Surrogate-model predictions

Pm-3m YAg(100) on I4/mcm Ta5Si3(211) | ML-predicted r2SCAN+rVV10 | work of separation: 3.12 J/m²
Pm-3m NbIr3(111) on R-3m Sr3V2O8(0001) | ML-predicted r2SCAN+rVV10 (remark: this method failed a lab check: work of separation) | work of separation: 1.28 J/m²
tetragonal Ta$_5$Si$_3$ (110) with a C15 MgCu$_2$ (111) overlayer | ML-predicted r2SCAN+rVV10 | work of separation: 3.61 J/m²
Pm-3m NiAl(110) on R-3m NaErS2(10-14) | ML-predicted r2SCAN+rVV10 (remark: this method failed a lab check: work of separation) | work of separation: 0.87 J/m²
α-W (111) with an orthorhombic YGe$_3$ (010) overlayer | ML-predicted r2SCAN+rVV10 | work of separation: 4.23 J/m²
α-Pt$_2$Si (112) with a cubic PtSn$_2$ (111) overlayer | ML-predicted r2SCAN+rVV10 | work of separation: 1.88 J/m²
fcc Cu (111) with a tetragonal Ta$_3$B$_2$ (110) overlayer | ML-predicted r2SCAN+rVV10 | work of separation: 3.89 J/m²
orthorhombic Fe$_3$C (010) with a monoclinic NbSb$_2$ (001) overlayer | ML-predicted r2SCAN+rVV10 | work of separation: 3.57 J/m²
P4/nmm LaOCl(001) on I-42d CdSnP2(100) | ML-predicted r2SCAN+rVV10 | work of separation: 0.42 J/m²
tetragonal Nb$_5$Ge$_3$ (101) with a cubic NdB$_6$ (111) overlayer | ML-predicted r2SCAN+rVV10 | work of separation: 2.85 J/m²
tetragonal CuGaS$_2$ (101) with an orthorhombic Ag$_2$GeS$_3$ (100) overlayer | ML-predicted r2SCAN+rVV10 | work of separation: 0.55 J/m²
film of Hf (0001) on V$_2$C (110) (ζ-Fe2N structure) | ML-predicted r2SCAN+rVV10 (remark: this method has passed no lab check, and failed one on pairs that react) | work of separation: 4.24 J/m²
cubic ZrMo$_2$ (111) with a hexagonal Nb$_2$GaC (0001) overlayer | ML-predicted r2SCAN+rVV10 | work of separation: 5.92 J/m²
film of CuPd (110) on AlF$_3$ (11−20) (rhombohedral trifluoride structure) | ML-predicted r2SCAN+rVV10 (remark: this method failed a lab check: a work of adhesion's change between two substrates) | work of separation: 0.33 J/m²
tetragonal CdSnAs$_2$ (100) with a cubic SrS (100) overlayer | ML-predicted r2SCAN+rVV10 | work of separation: 0.28 J/m²
CsCl-type NdZn (110) with a tetragonal Nb$_3$Si (110) overlayer | ML-predicted r2SCAN+rVV10 | work of separation: 2.98 J/m²